# Machine-learning estimates for possibly hypothetical materials (not simulated directly)

| Compound | Theory | Remark | p-type Schottky barrier [eV] |
|---|---|---|---|
| AuCu₃ on InGaAs₂(001) | ML-r2SCAN with HSE06 band edges | this method failed a lab check | 0.48 |
| Ti₂AlN on O-terminated diamond(110) | ML-r2SCAN with HSE06 band edges | this method failed a lab check | 2.14 |
| Ir on GaN(0001) | ML-r2SCAN with HSE06 band edges | this method failed a lab check | 1.27 |
| Ca₅Ag₃ on Si(111), with interfacial F | ML-r2SCAN with HSE06 band edges | this method failed a lab check | 0.59 |
| ZrAs on 3C-SiC(100) | ML-r2SCAN with HSE06 band edges | this method failed a lab check | 1.77 |
| W₂B on CdS(0001) | ML-r2SCAN with HSE06 band edges | this method failed a lab check | 2.25 |
| TaNi2 on GaN(0001) | ML-r2SCAN with HSE06 band edges | this method failed a lab check | 2.42 |
| NbS on Ge(100) | ML-r2SCAN with HSE06 band edges | this method failed a lab check | 0.11 |
| Nb₃Pt on AlGaN₂(10-10) | ML-r2SCAN with HSE06 band edges | this method failed a lab check | 2.49 |
| Ni₃Sn₄ on Si(111) | ML-r2SCAN with HSE06 band edges | this method failed a lab check | 0.49 |
| TiB2 on Ga2AsP(001) | ML-r2SCAN with HSE06 band edges | this method failed a lab check | 0.90 |
| ScRu on AlGaN₂(10-10) | ML-r2SCAN with HSE06 band edges | this method failed a lab check | 2.50 |